A machine-learned model estimated all of the following values to approximate the stated functional; they are not calculations or measurements. Some random noise has been added.

Q: What is the surrogate HSE06 binding energy of the complex (neutral pair from neutral constituents, > 0 is attractive) for a tantalum–tungsten defect pair (Ta_{Ge}–W_{i}) in zincblende SiGe (alloy with ordered site occupancy)? A: 1.2 eV.
The short answer is that the surrogate HSE06 binding energy of the complex for neutral defects (energy released on pairing) for interstitial Cr next to interstitial S in diamond cubic Si (Fd-3m) is 0.85 eV.
Next is the vacancy-centred GaAs3V cluster in silicon (Si), where surrogate HSE06 puts the total binding energy (neutral cluster relative to all its separate neutral parts, positive if bound) at 6.7 eV.
The short answer is that the surrogate HSE06 interstitial trapping energy for the complex formed when an extra Pt atom between lattice sites joins a vacancy whose nearest neighbours include two Bi in silicon (remark: all defects neutral) is 2.5 eV.
We report the surrogate HSE06 cluster binding energy (isolated neutral vacancy and dopants minus the neutral cluster) for the P2Zn2V complex in Ge as about 4.60 eV.
The entry for an interstitial Hf atom held at the vacancy-dopant cluster Mg4V in diamond-cubic Ge records the surrogate HSE06 trap binding energy (last interstitial only, all species neutral, positive if trapped) as 1.75 eV.
Checked the surrogate HSE06 total binding energy (neutral cluster relative to all its separate neutral parts, positive if bound) for a monovacancy with one B and three P substituted in its first shell in Si and got 6.1 eV.
